Machine-learning estimates, not calculations

According to surrogate HSE06, the Si vacancy paired with interstitial Cu in quartz (SiO2) (P3221) (remark: shallow levels aren't counted) has a distance of the +1/0 level below the conduction band of 5.21 eV.
According to ML-predicted HSE06, the Li_Ga-P_Ga pair in wurtzite GaN (P63mc) (remark: shallow levels aren't counted) has a E_C − ε(+1/0) of 2.68 eV.
According to ML-estimated HSE06, substitutional arsenic on the oxygen sublattice paired with a boron atom occupying an aluminum site in θ-Al2O3 (C2/m) (remark: shallow levels aren't counted) has a +5/+3 transition level relative to the CBM (downward) of 6.49 eV.
At the ML-predicted HSE06 level, a single Sn atom replacing Zr with an extra H atom between lattice sites as its nearest neighbour in baddeleyite (ZrO2) (remark: shallow levels aren't counted) shows a +1/-1 level below the conduction band minimum of 1.39 eV.